Surrogate-model predictions

According to ML-predicted hybrid DFT (HSE06), Ti<sub>Si</sub>–N<sub>Si</sub> in 4H-SiC (remark: shallow levels aren't counted) has a transition level ε(+1/0) measured from the VBM of 1.83 eV.
At the ML-estimated hybrid DFT (HSE06) level, B on In's site next to Si on O's site in bixbyite In2O3 [Ia-3] (remark: shallow levels aren't counted) shows a transition level ε(+4/+2) measured from the VBM of 1.94 eV.
According to ML-estimated hybrid DFT (HSE06), Ca on Zn's site next to a vacancy of Zn in zinc-blende ZnSe [F-43m] (remark: shallow levels aren't counted) has a transition level ε(+1/0) measured from the VBM of 0.02 eV.
At the estimated hybrid DFT (HSE06) level, Sn<sub>Hf</sub>–Lu<sub>Hf</sub> in monoclinic HfO<sub>2</sub> [P2<sub>1</sub>/c, no. 14] (remark: shallow levels aren't counted) shows an acceptor ionization energy (0/-1) of 0.58 eV.
According to surrogate hybrid DFT (HSE06), Fe<sub>i</sub>–W<sub>Hf</sub> in HfZrO<sub>4</sub> [Pc, no. 7] (an ordered alloy) (remark: shallow levels aren't counted) has a transition level ε(+1/0) measured from the VBM of 3.64 eV.
According to estimated hybrid DFT (HSE06), C<sub>i</sub>–P<sub>Si</sub> in diamond cubic Si [Fd-3m, no. 227] (remark: shallow levels aren't counted) has a transition level ε(+1/0) measured from the VBM of 0.57 eV.
According to ML-hybrid DFT (HSE06), V<sub>Ga</sub>–Li<sub>Ga</sub> in monoclinic Ga<sub>2</sub>O<sub>3</sub> (remark: shallow levels aren't counted) has a transition level ε(-3/-4) measured from the VBM of 2.63 eV.
At the ML-estimated hybrid DFT (HSE06) level, Sc on Si's site next to Zr on Si's site in beta-Si3N4 [P63/m] (remark: shallow levels aren't counted) shows a transition level ε(-2/-3) measured from the VBM of 5.47 eV.
At the ML-predicted hybrid DFT (HSE06) level, Se<sub>O</sub>–Be<sub>Al</sub> in sapphire (Al<sub>2</sub>O<sub>3</sub>) (remark: shallow levels aren't counted) shows an acceptor ionization energy (0/-1) of 2.66 eV.
At the ML-predicted hybrid DFT (HSE06) level, Co<sub>i</sub>–Re<sub>Ga</sub> in wurtzite GaN [P6<sub>3</sub>mc, no. 186] (remark: shallow levels aren't counted) shows a transition level ε(+3/+2) measured from the VBM of 0.9 eV.
At the estimated hybrid DFT (HSE06) level, Na<sub>Si</sub>–C<sub>Si</sub> in α-quartz SiO<sub>2</sub> (remark: shallow levels aren't counted) shows an acceptor ionization energy (0/-1) of 2.14 eV.
According to ML-hybrid DFT (HSE06), Fe<sub>Y</sub>–As<sub>Y</sub> in C-type Y<sub>2</sub>O<sub>3</sub> (remark: shallow levels aren't counted) has a transition level ε(+2/+1) measured from the VBM of 2.55 eV.